formula & space group & case & theory & remark & result \\
\hline
RbHg2PtO6 & P-3 & - & ML-HSE & - & predicted band gap 0.72 eV \\
Ba₂Zn₆As & C2/m & - & ML-r²SCAN & - & ΔEf -0.37 eV per atom \\
amorphous La89B8Al3 & - & - & ML-r²SCAN & a learned potential made the glass; the modulus is about 15% above a fully relaxed glass's & modulus of elasticity 27.9 GPa \\
Nb₃Ga₂Sn & P4/mmm & - & ML-r²SCAN & - & ωp 4.72 eV \\
Hf & P63/mmc & dilute Re solute & ML-r²SCAN & - & enthalpy of solution from the pure element 0.90 eV \\
MgTi₂O₄ (130) surface & Cmcm & - & ML-r2SCAN+rVV10 & - & E_vac − EF 2.03 eV \\
ordered Ba₀.₅Sr₀.₅AgSeCl & P4mm & - & ML-HSE & - & optical permittivity ε_opt 4.83 \\
a-GeO₂-Ga₂O₃-BaO (molar ratio 80:14.3:5.7) & - & - & ML-r2SCAN+rVV10 & a learned potential made the glass & modulus of elasticity 57 GPa \\
Fe₃NiSi₄ (202̄1) surface & P3₁ & - & ML-r²SCAN & - & E_surf 2.12 J/m2 \\
ML WSi₂N₄/Ag(111) & - & - & ML-r2SCAN+rVV10 with HSE06 band edges & this method failed a lab check & n-type SBH 0.67 eV \\
La₃Te₂Si (021) surface & Cmcm & - & ML-RPBE & - & ΔE_N (RPBE) -1.28 eV \\
a-Se₄₂As₂₇Ge₁₇S₁₄ & - & - & an ML model of a learned potential & - & ρ 3.89 g/cc \\
LaMg₈Cu₄ (001) surface & I4/mmm & - & ML-r²SCAN & - & E_vac − EF 3.42 eV \\
GdTiGe₅Pt₂ (0001) surface & R3̄m & - & an ML model of the study of adsorption in HSE06 (starting from r2SCAN+rVV10's structures) & - & CO adsorption energy (HSE06) -0.80 eV \\
3C-SiC(001) contacted by Pd & - & - & ML-r²SCAN & - & specific interface energy γi -0.37 J/m2 \\
Co(0001)/matlockite-structured LaOBr(001) & - & - & ML-r2SCAN+rVV10 & this method failed a lab check & work of separation 0.47 J/m2 \\
a-W₀.₄₃Sr₀.₃₅Nb₀.₂₂O₁.₃₈N₀.₅₄ & - & - & ML-r2SCAN+rVV10 & a learned potential made the glass & ρ 5.82 g/cc \\
Fe₄₅B₃₅Co₂₀ amorphous alloy & - & - & ML-r²SCAN & a learned potential made the glass & ρ 7.29 g/cc \\
A15 W & - & strontium dissolved at low concentration & ML-r²SCAN & - & enthalpy of solution from the pure element 6.52 eV \\
C6H7K2NO9S & P-1 & - & ML-r2SCAN+rVV10 & - & hole mass 15.8 mₑ \\
SrMg2As2 & P-3m1 & Al on Mg's site & ML-DD-RSH-CAM & further charges may be stable & (1+/0) CTL above the VBM 2.13 eV \\
AlNbO₄ & I4₁md & Nb-on-Al antisite & ML-DD-RSH-CAM & further charges may be stable & (1+/0) CTL above the VBM 3.88 eV \\
TlVO2F2 & P-1 & - & ML-r²SCAN & - & hole mass 2.08 mₑ \\
Tl2CaO4 & Cmcm & - & ML-r²SCAN & - & hole mass 1.76 mₑ \\